# Predictions of a model fitted to DFT for real and hypothetical materials (not first-principles results)

We ran ML-r2SCAN on Hf2 O7 Sn1 Sr1 (space group Cmcm) (T = 300 K) and found that its median lifetime (heat carriers) is 6.1 ps.
When half-Heusler TiRhBi (T = 300 K) is calculated with ML-r2SCAN, the median lifetime (heat carriers) is 36.8 ps.
When Sr2MgZnAs2P (space group P-1) (at 300 K) is calculated with ML-r2SCAN, the median lifetime (heat carriers) is 10.6 ps.
We ran ML-r²SCAN+U on Cs2 Cu3 O3 Tl1 (space group I-4) (T = 300 K) and found that its median lifetime (heat carriers) is 5.1 ps.
When Au2 Ba1 O4 (space group I41/amd) (T = 300 K) is calculated with ML-r²SCAN+U, the median lifetime (heat carriers) is 14.6 ps.
When As1 Au1 Ca2 (space group P21/m) (T = 300 K) is calculated with ML-r2SCAN, the median lifetime (heat carriers) is 10.7 ps.
We ran ML-r2SCAN on Al1 Ge2 Li1 P4 (space group P2/c) (T = 300 K) and found that its median lifetime (heat carriers) is 41.6 ps.
When Li1 Nd1 O4 Ti1 (space group Pbcn) (T = 300 K) is calculated with ML-r2SCAN, the median lifetime (heat carriers) is 7.2 ps.
We ran ML-r2SCAN on Ag1 As1 Ga2 Se2 (space group I-4m2) (T = 300 K) and found that its median lifetime (heat carriers) is 4.7 ps.
When B1 Ba1 F5 (space group P212121) (T = 300 K) is calculated with ML-r2SCAN, the median lifetime (heat carriers) is 2.81 ps.
We ran ML-r²SCAN+U on Cd1 Ge1 Ni1 O4 (space group C2/c) (T = 300 K) and found that its median lifetime (heat carriers) is 23.3 ps.
We ran ML-r2SCAN on CdGaF6 (space group P-1) (at 300 K) and found that its median lifetime (heat carriers) is 3.99 ps.